Machine-learning estimates, not calculations

formula  method  remark  result
film of NiAl(110) on NiGe(210)  ML-r²SCAN+rVV10  this method has passed no lab check, and failed one on pairs that react  separation work 2.3 J/m²
Fm-3m Pt(110) on I4/mmm Ba2ZnN2(101)  ML-r²SCAN+rVV10  this method failed a lab check: work of separation  ideal work of separation (W_sep) 2.1 J/m²
R-3m RbErO2(0001) covered by R3m CsGeI3(11-20)  ML-r²SCAN+rVV10  -  ideal work of separation (W_sep) 0.2 J/m²
Fm-3m NaCl(100) covered by Cmcm CrB(010)  ML-r²SCAN+rVV10  this method failed a lab check: work of separation  ideal work of separation (W_sep) 0.6 J/m²
R-3m NaRhO2(10-14) covered by Fm-3m Pb(111)  ML-r²SCAN+rVV10  this method failed a lab check: work of separation  ideal work of separation (W_sep) 1.2 J/m²
Cmcm ZrSi2(021) covered by Cmcm VB(010)  ML-r²SCAN+rVV10  -  ideal work of separation (W_sep) 4.2 J/m²
film of Zr(0001) on WSi-terminated W5Si3(110)  ML-r²SCAN+rVV10  this method has passed no lab check, and failed one on pairs that react  separation work 4.3 J/m²
I4/mcm Zr2Ni(211) on Fm-3m Ir(100)  ML-r²SCAN+rVV10  -  ideal work of separation (W_sep) 6.2 J/m²
F-43m HfPdSn(110) covered by P6222 TaGe2(0001)  ML-r²SCAN+rVV10  this method failed a lab check: work of separation  ideal work of separation (W_sep) 2.9 J/m²
P4/nmm LaSF(101) covered by P6/mmm YCu5(10-10)  ML-r²SCAN+rVV10  this method failed a lab check: work of separation  ideal work of separation (W_sep) 1.4 J/m²
Pmmn Ag3Sn(100) covered by I4/mmm Pt2Si(112)  ML-r²SCAN+rVV10  -  ideal work of separation (W_sep) 2.2 J/m²
Pnnm CaBr2(010) covered by Pnnm OsSb2(101)  ML-r²SCAN+rVV10  -  ideal work of separation (W_sep) 0.4 J/m²